# Approximate values from a learned model for real and hypothetical materials (not first-principles results)

ML-r²SCAN+SOC run on Na2LiInP2 (Ibam) finished: conduction spin splitting = 0 meV
ML-r²SCAN+SOC run on Rb₃AcPaSb₃O₁₀ (P1̄) finished: conduction spin splitting = 0 meV
ML-r²SCAN+SOC run on HNb(AsO4)2 (P-3m1) finished: conduction spin splitting = 0 meV
ML-r²SCAN+SOC run on Ba₄SbAsI₂ (P2/m) finished: conduction spin splitting = 0 meV